Neural-network predictions for possibly hypothetical materials (not calculations).

compound; space group; case; functional; remark; result
yttrium scandium oxide Y3ScO6; No. 7; -; ML-r²SCAN+rVV10; -; mean electron mass 1.57 electron masses
Sb2Se3(010) (P2_1/c) with a Cu2SnTe3(010) (Imm2) overlayer; -; -; ML-r²SCAN+rVV10 with HSE06 band edges; this method failed a lab check; electron barrier 0.51 eV
strontium hafnium oxide Sr4HfO6; No. 167; (01-12) surface plane, from the bulk band edges; ML-r²SCAN+rVV10; -; ionization potential 3.09 eV
PrHfSbBi; R3m; (10-14) surface; an ML model of the study of adsorption in HSE06 (starting from r²SCAN's structures); -; adsorption energy of H by HSE06 -0.44 eV
titanium zirconium niobium nitride Ti27Zr26NbN54; No. 2; -; ML-r²SCAN; -; predicted band gap 0.00 eV
amorphous Be0.5Hf0.5O0.91N0.39–GaAs interface; -; -; ML-r²SCAN with hybrid band edges; "a learned potential made the glass; this method failed a lab check"; electron barrier 1.80 eV
intermetallic Li8SrNi; No. 99; -; ML-r²SCAN; -; predicted band gap 0.00 eV
YPd4AgHg; I-4m2; (310) surface; ML-r²SCAN; -; work function 4.19 eV
La(N3)F2; No. 11; -; ML-r²SCAN; -; hole mass 5.0 m_e
thorium boride Th2B3; No. 220; -; ML-r²SCAN; -; predicted band gap 0.00 eV
K2O(111) (Fm-3m) with a Na(100) (Im-3m) overlayer; -; -; ML-r²SCAN+rVV10 with HSE06 band edges; this method failed a lab check; electron barrier 1.33 eV
melt-quenched amorphous cobalt-arsenic-tellurium (35 at.% Co, 14 at.% As and 51 at.% Te); -; -; ML-r²SCAN+rVV10; a learned potential made the glass; density 6.20 g/cm³
Sr7CdO8; Pmm2; -; ML-DD-RSH-CAM with spin-orbit coupling; -; predicted band gap 4.94 eV
MgAl3Cr3Fe2W3O20; No. 2; -; ML-r²SCAN+U; without LO-TO splitting; top optical phonon 832 cm⁻¹
BaSiS3; No. 62; Cl atom occupying a S lattice site (Cl_S); ML-HSE06; further charges may be stable; transition level above valence band (0/-1) 2.73 eV
2L-VS2Br2 (SG 12); -; -; ML-r²SCAN+rVV10; this method failed a lab check; work of separation 0.220 J/m²
calcium barium fluoride Ca2BaF6; No. 139; -; ML-r²SCAN+U; -; hole mass 3.8 m_e
P-3m1 SrZn2P2(0001) on P-3m1 Ag2BaS2(0001); -; -; ML-r²SCAN+rVV10 with HSE06 band edges; -; valence offset (film less substrate) 0.90 eV
lithium bismuth neptunium oxide LiBiNpO4; No. 74; -; ML-r²SCAN+rVV10; -; mean electron mass 8.1 electron masses
intermetallic BaRuIn4; No. 51; -; ML-r²SCAN; -; predicted band gap 0.00 eV
amorphous cobalt-zirconium-molybdenum (69 at.% Co, 17 at.% Zr and 14 at.% Mo); -; -; ML-r²SCAN; a learned potential made the glass; formation energy 0.07 eV/atom
In0.5Ga0.5As0.3125P0.6875/Al0.6875In0.3125As heterostructure, pseudomorphic on InP(001); -; -; ML-HSE06 + spin-orbit coupling; this method failed a lab check; electron barrier from the first layer into the second 0.45 eV
amorphous scandium-titanium-boron (51 at.% Sc, 45 at.% Ti and 4 at.% B); -; -; ML-r²SCAN; a learned potential made the glass; density 3.57 g/cm³
gadolinium manganese cobalt oxide GdMnCoO4; No. 91; -; ML-r²SCAN+U and HSE06; -; static permittivity 14.9
intermetallic LaIn2Bi; No. 123; -; ML-r²SCAN; -; predicted band gap 0.00 eV
ScInN; P42/m; -; ML-r²SCAN; -; shear modulus 43.6 GPa
LiAlSi2Se6; Cc; -; ML-HSEsol; -; predicted band gap 3.21 eV
Sr3Ir/amorphous Al2O3; -; -; ML-r²SCAN; "a learned potential made the glass; this method failed a lab check"; effective work function 3.25 eV
chromium platinum boride Cr2PtB; No. 194; one chromium and one platinum atom with their lattice sites swapped, charge: 0; ML-r²SCAN; -; energy to exchange two nearby atoms 1.49 eV
lanthanum silver carbide La4Ag2C; No. 12; -; ML-r²SCAN; -; predicted band gap 0.00 eV
Tm(0001) (P6_3/mmc) on top of LaRu2(111) (Fd-3m); -; -; ML-r²SCAN+rVV10; this method failed a lab check; work of separation 2.72 J/m²
K2TlBSe3; No. 11; -; an ML model of an optimally tuned hybrid with spin-orbit coupling; -; predicted band gap 3.18 eV